Note: every value here is a machine-learned estimate of the named method's result; none was calculated or measured. Some random noise has been added.

The table lists the ML-r2SCAN+rVV10 film-substrate work of separation (including relaxation, with the impurity remaining on the surface where it is more stable) for orthorhombic perovskite-type SrHfO3(001) coated with Pt(001), with 12.8 atoms of Cl per square nanometre at the boundary (remark: this method failed a lab check: a work of adhesion's change between two substrates) as 1.8 J/m2.
The ML-r2SCAN data give the separation energy per unit area (after relaxation, impurity kept on the side that minimizes the energy) for Cu(111) on B2O3(01-11) (trigonal boria structure) with 1.2e15 S atoms per square centimetre where the two meet (remark: not checked against measurements) as 0.02 J/m2.
For reference, the ML-r2SCAN+rVV10 work of separation (relaxed separated slabs minus the joined interface, per unit area, with the impurity on its preferred side) for W(110) on WSi2(101) (molybdenum disilicide structure) with F at 9.3 atoms per nm² between them (remark: this method has passed no lab check, and failed one on pairs that react) is 0.6 J/m².
For the Ir(111)/Pt-ended delafossite-type PtCoO2(0001) interface after the addition of 0.71 ML of O (remark: this method has passed no lab check, and failed one on pairs that react), ML-r2SCAN+rVV10 gives the relaxed interfacial work of separation as about 2.76 J/m².
